Surrogate-model predictions

{"formula": "YMg(110) covered by TiRu(110)", "xc": "ML-predicted r2SCAN+rVV10", "work of separation per unit area [J m⁻²]": 3.05}
{"formula": "Ag4SiO4(111) covered by Pd3B(010)", "xc": "ML-predicted r2SCAN+rVV10", "remark": "this method failed a lab check: work of separation", "work of separation per unit area [J m⁻²]": 1.61}
{"formula": "ThP(100) covered by La10Si8O3(10-10)", "xc": "ML-predicted r2SCAN+rVV10", "work of separation per unit area [J m⁻²]": 1.43}
{"formula": "Nb3Se4(10-10) covered by Fe3Al2Si4(010)", "xc": "ML-predicted r2SCAN+rVV10", "work of separation per unit area [J m⁻²]": 2.08}
{"formula": "PdGe(101) covered by CuAl2(110)", "xc": "ML-predicted r2SCAN+rVV10", "work of separation per unit area [J m⁻²]": 2.29}
{"formula": "P4/mmm NbIr(110) on I4/mmm Ca2ZnN2(001)", "xc": "ML-predicted r2SCAN+rVV10", "remark": "this method failed a lab check: work of separation", "work of separation per unit area [J m⁻²]": 2.39}
{"formula": "Ni3P(100) covered by DyH2(111)", "xc": "ML-predicted r2SCAN+rVV10", "work of separation per unit area [J m⁻²]": 2.54}
{"formula": "YB4(110) covered by ScNi2(111)", "xc": "ML-predicted r2SCAN+rVV10", "work of separation per unit area [J m⁻²]": 4.1}
{"formula": "Pm-3m HoTl(110) on I4/mcm CoSn2(101)", "xc": "ML-predicted r2SCAN+rVV10", "work of separation per unit area [J m⁻²]": 1.81}
{"formula": "NaYS2(10-14) covered by PrSF(001)", "xc": "ML-predicted r2SCAN+rVV10", "work of separation per unit area [J m⁻²]": 1.09}
{"formula": "P63/mcm Hf5Si3(10-10) on Fd-3m La2Zr2O7(110)", "xc": "ML-predicted r2SCAN+rVV10", "remark": "this method failed a lab check: work of separation", "work of separation per unit area [J m⁻²]": 1.48}
{"formula": "interface between TiAl(101) and MgO(110)", "xc": "ML-predicted r2SCAN+rVV10", "remark": "this method failed a lab check: a work of adhesion's change between two substrates", "interface separation energy [J m⁻²]": 1.92}